Estimated by a model fitted to DFT

With ML-estimated r²SCAN+rVV10, we obtain for P6/mmm TaB2(0001)/R-3m RbErO2(10-14) (remark: this method failed a lab check: work of separation) a separation work of 1.28 J m⁻².
With ML-estimated r²SCAN+rVV10, we obtain for P-62m Pd2Si(11-21) on Pna21 BeSiN2(100) (remark: this method failed a lab check: work of separation) a separation work of 2.57 J m⁻².